Machine-learning estimates, not calculations

| formula | space group | system | functional | remark | result |
|---|---|---|---|---|---|
| polar orthorhombic HfO2 | - | Zr at a Hf site beside W on the Hf site | surrogate HSE06 | - | complex binding energy, W_Hf(-4) + Zr_Hf(0) → W_Hf–Zr_Hf(-4) 0.17 eV |
| θ-Al2O3 | - | O vacancy adjacent to Mn on the Al sublattice | ML-HSE06 | - | binding energy associated with Mn_Al(0) + v_O(+2) → Mn_Al–v_O(+2) 0.4 eV |
| 4H-SiC | - | F on Si's site next to interstitial N | ML-HSE06 | - | binding energy (Fermi level at mid-gap) 3.4 eV |
| crystalline InGaZnO4, with Ga and Zn ordered in rows | - | Na_In substitutional defect immediately neighbouring interstitial F | ML-estimated HSE06 | - | binding energy with the Fermi level at mid-gap 0.2 eV |
| wurtzite AlN | - | diffusing Mo interstitials [0] | estimated HSE06 | - | kinetic barrier to long-range diffusion 2.32 eV |
| alpha-quartz GeO2 | - | substitutional In on the Ge sublattice paired with a K atom at an interstitial site | ML-predicted HSE06 | - | reaction energy gain for In_Ge(-1) + K_i(-1) → In_Ge–K_i(-2) 0.23 eV |
| SnO | P4/nmm | +1 state of mobile interstitial K, tetragonal | ML-estimated r2SCAN | - | energy barrier for diffusion (excluding formation) 0.61 eV |
| WC-type TaN | - | Cu_N–V_N pair | ML-predicted r2SCAN | - | migration energy 4.68 eV |
| Hf0.5Zr0.5O2 in hafnia's polar orthorhombic form, with Hf and Zr in alternate (001) planes | - | Fe on Hf's site next to La on Hf's site | ML-HSE06 | - | stabilization energy of the pair in Fe_Hf(-1) + La_Hf(-1) → Fe_Hf–La_Hf(-2) 0.04 eV |
| zinc-blende GaP | F-43m | C on Ga's site next to Si on Ga's site | ML-estimated HSE06 | - | binding energy of the neutral pair 1.17 eV |
| zinc-blende GaAs | F-43m | Ag on Ga's site next to Sn on Ga's site | ML-estimated HSE06 | - | reaction energy gain for Ag_Ga(-2) + Sn_Ga(+1) → Ag_Ga–Sn_Ga(-1) 0.55 eV |
| bixbyite In2O3 | Ia-3 | carbon substituting for indium paired with a vacancy on the oxygen site | ML-estimated HSE06 | shallow levels aren't counted | +3/+1 level, VBM-referenced 2.37 eV |
| bulk 2H-MoS2 | - | Ga occupying one Mo site next to Se at a site normally held by S | ML-predicted HSE06 | - | binding energy (positive if they attract) (Ga_Mo(-1) + Se_S(0) → Ga_Mo–Se_S(-1)) 0.05 eV |
| silicon | - | Ge atom occupying a Si site paired with interstitial Mn | estimated HSE06 | - | binding energy, neutral complex from neutral partners 0.02 eV |
| zinc-blende ZnS | F-43m | Br on the S sublattice directly beside the F-on-S substitution | estimated HSE06 | shallow levels aren't counted | energy of the +2/0 transition above the valence band top 2.21 eV |
| β-Ga2O3 | - | Ga-site Re with an adjacent Ga vacancy [-1] | ML-predicted HSE06 | - | migration enthalpy 3.22 eV |
| C-type Y2O3 | - | nearest-neighbor pair of Se replacing an O atom and substitutional Ga on the O sublattice | ML-estimated HSE06 | - | equilibrium binding energy at the conduction band's bottom 0.62 eV |
| alpha-quartz SiO2 | P3221 | nearest-neighbor pair of interstitial Cr and Li in place of one Si atom | ML-estimated HSE06 | - | complex binding energy for total charge +1 5.23 eV |
| anatase TiO2 | - | missing Ti atom beside Na at a Ti site | estimated HSE06 | - | binding energy for E_F pinned at mid-gap 0.57 eV |
| wurtzite GaN | - | nearest-neighbour pair of an interstitial Cu atom and one Zr atom in place of a host Ga atom | ML-HSE06 | - | binding energy (positive if they attract) (Fermi level at the conduction band's bottom) 1.1 eV |
| zinc-blende CdTe | - | In substituting for Cd next to Al occupying one Cd site | estimated HSE06 | - | neutral complex dissociation energy -0.21 eV |
| bulk hexagonal BN | - | C on B's site next to interstitial Ni | ML-HSE06 | - | complex binding energy, C_B(0) + Ni_i(0) → C_B–Ni_i(0) 1.02 eV |
| rock-salt TaC | - | Pt(C) diffusing via V(C) | ML-predicted r2SCAN | - | energy barrier for diffusion (excluding formation) 4.18 eV |
| wurtzite ZnO | - | Ag replacing a Zn atom paired with Hf substituting for Zn | ML-HSE06 | shallow levels aren't counted | ε(+2/+1) above the valence band maximum 0.33 eV |
| Cu2O | Pn-3m | nearest-neighbor pair of an iron interstitial and substitutional sodium on the copper sublattice | ML-estimated HSE06 | shallow levels aren't counted | thermodynamic +2/+1 level above the valence band 0.52 eV |
| cubic diamond (C) | - | Si on C's site next to interstitial Li | surrogate HSE06 | shallow levels aren't counted | (0/-1) level measured from the valence band maximum 4.41 eV |
| β-Si3N4 | P63/m | Si_N-Zn_Si pair | ML-predicted HSE06 | shallow levels aren't counted | +2/+1 level, VBM-referenced 1.48 eV |
| rhombohedral LaAlO3 | - | one Cl atom in place of a host O atom directly beside a single Zn atom replacing Al | surrogate HSE06 | - | Fermi-level-dependent binding energy at the conduction band's bottom 0.58 eV |
| MgO | Fm-3m | P_O-V_O pair [-1], rock-salt | ML-HSE06 | - | migration barrier 4.99 eV |
| zircon, ZrSiO4 | - | interstitial Br atom [+1] | ML-r2SCAN | - | migration enthalpy 0.32 eV |